Task: estimate the ML-r2SCAN result for Mn and Ta on each other's sites in TaMnPt in Pnma (charge: 0).
Answer: energy to exchange two nearby atoms 0.7 eV

Q: What does ML-r²SCAN+D4 give for the (011̄5) facet of P₈I₃ in R3̄m?
A: The surface energy is 0.1 J/m2.

Task: estimate the ML-r²SCAN+rVV10 result for the La₄O₄Se₃(100)/LaH₂(111) interface (remark: this method failed a lab check).
Answer: work of separation 1.3 J/m²

Q: What does ML-r²SCAN on a learned potential's paths give for migration of the platinum vacancy in AlAuPt₂ in I4/mcm (path: the easiest)?
A: The migration barrier is 1.6 eV.

Q: What does ML-r2SCAN give for amorphous yttrium aluminum silicon scandium oxynitride (Al/(Y+Al+Si+Sc) = 0.32, Si/(Y+Al+Si+Sc) = 0.29, Sc/(Y+Al+Si+Sc) = 0.06, N/(N+O) = 0.4) (remark: a learned potential made the glass)?
A: The formation energy is -2.5 eV/atom.

Task: estimate the ML-HSE06 result for Ge₂TiO₆ in C2.
Answer: formation energy -2.2 eV/atom

Task: estimate the ML-r²SCAN with HSE06 band edges result for the CdSe(0001)–Hf₃Rh₅ interface (remark: this method failed a lab check).
Answer: electron barrier -0.4 eV

Q: What does ML-PBEsol give for the (061) facet of InCu₇B₂W₄ in Cmcm?
A: The work function is 4.8 eV.

Task: estimate the ML model of a dielectric-dependent hybrid + SOC result for the junction between Y₀.₅Bi₀.₅Al₀.₇₅Sc₀.₂₅O₃ and LaAlO₃, pseudomorphic on LaAlO₃(001) (remark: this method failed a lab check).
Answer: hole barrier from the first layer into the second 1.1 eV

Q: What does ML-r2SCAN give for a neutral oxygen vacancy defect in Ti₂ErLiO₆ in Pmn2₁ (O-rich chemical potentials)?
A: The formation energy is 5.9 eV.

Q: What does ML-r²SCAN+rVV10 give for AuAgS₄ in Cmc2₁?
A: The mean lattice thermal conductivity with one isotope of each element at 300 K by the Boltzmann equation in r2SCAN is 1.4 W/(m K).

Q: What does ML-r²SCAN+rVV10 give for Re₆TlSe₈Cl₃ in P1̄?
A: The formation energy is -0.7 eV/atom.

Task: estimate the ML-r²SCAN+rVV10 with HSE06 band edges result for a NdAlO₃(011̄2)/Y₂Si₂O₇(110) heterostructure (remark: 4f levels left out).
Answer: valence offset (film less substrate) 1.4 eV

Q: What does ML-r²SCAN with HSE06 band edges give for P on Ga's site in Ga3AlP4 in I-42m (remark: further charges may be stable)?
A: The transition level above valence band (0/-1) is 2.0 eV.

Q: What does ML-r2SCAN give for BaSrBHCN in P1̄?
A: The hole mass is 1.4 m_e.

Task: estimate the ML-r²SCAN with HSE06 band edges result for the GaN(0001)–ZrN interface (remark: this method failed a lab check).
Answer: electron barrier 1.0 eV

Task: estimate the ML-r²SCAN+rVV10 result for a-Sb₀.₁₄Te₀.₂₄Se₀.₆₂ (remark: a learned potential made the glass).
Answer: Young's modulus 17 GPa

Task: estimate the ML-r²SCAN+rVV10 with HSE06 band edges result for germanium on the selenium site in Te₂Se in P6₃mc (Δμ at the growth limit of lowest defect ΔH_f) (remark: further charges may be stable).
Answer: formation energy with Fermi level in mid gap 1.1 eV

Task: estimate the ML-r²SCAN+rVV10 result for Sc₅TlS₈ in C2/m.
Answer: shear modulus 30 GPa

Task: estimate the ML-r2SCAN result for ZnCaH₃F in Cmcm.
Answer: electron effective mass 0.6 m_e

Q: What does ML-r2SCAN give for amorphous Fe79Ti21 (remark: a learned potential made the glass; the modulus is about 15% above a fully relaxed glass's)?
A: The Young's modulus is 132 GPa.

Q: What does ML-r²SCAN with HSE06's shift give for a-P₀.₁₂Te₀.₅₅S₀.₃₃ (remark: a learned potential made the glass; this method failed a lab check)?
A: The estimated Tauc gap is 0.7 eV.

Task: estimate the ML-r²SCAN, quasi-harmonic to first order result for Pt₆La₂Ca in Pca2₁.
Answer: mean linear thermal expansion at 300 K by r2SCAN 11 10⁻⁶/K

Task: estimate the ML-r²SCAN+rVV10 with HSE06 band edges result for a W(110)/Ta₃N₅(011) (pseudobrookite structure) stack.
Answer: electron barrier 0.3 eV

Q: What does ML-r²SCAN+rVV10 give for Ta and Te on each other's sites in Ta₃Te₄ in P6₃/m (charge: 0)?
A: The energy to exchange two nearby atoms is 5.5 eV.

Task: estimate the ML-r2SCAN result for Pt5In3 in Pmma.
Answer: formation energy -0.5 eV/atom

Task: estimate the ML-r²SCAN+rVV10 result for the (1̄11) facet of C₉H₁₀N₄O₂ in P1̄.
Answer: surface energy 0.2 J/m2

Q: What does ML-r2SCAN give for amorphous SiO₂/HfO₂ with a mixed-oxide dipole layer (50% In, 50% P) (remark: a learned potential made the glass; this method failed a lab check; the HfO2 is largely crystalline)?
A: The threshold shift is -0.26 V.

Task: estimate the ML-r²SCAN+rVV10 result for the NaCl(100)/cubic GaN(100) interface, lattice match 3 (remark: this method failed a lab check).
Answer: work of separation 0.9 J/m²

Task: estimate the ML-r2SCAN result for FeNbLuO₆ in C2.
Answer: electron effective mass 5 m_e

Task: estimate the ML-r²SCAN+rVV10 result for non-crystalline 31.5In2O3–53.1SnO2–8.4Al2O3–7HfO2 (mol%) (remark: a learned potential made the glass).
Answer: formation energy -2.0 eV/atom

Task: estimate the ML-r2SCAN result for AuGdTe₂ in P4̄2₁m.
Answer: hole mass 0.4 m_e